| Crystal | Space group | Method | Result |
|---|---|---|---|
| Ni3InTl2F15 | P2/c | ML-r²SCAN+U shifted to the HSE06 gap | birefringence at 589 nm 0.04 |
| Sc2Au4AgAl | R-3m | ML-r2SCAN | interband ε2 (5 eV) 7.9 |
| ZnIr9Mn2 | P4/mmm | ML-r2SCAN | mean interband ε2 from 800 to 2500 nm 83 |
| Ti5Se4 (100) on an Al (111) substrate | - | ML-r²SCAN+rVV10 | contact potential -0.5 eV |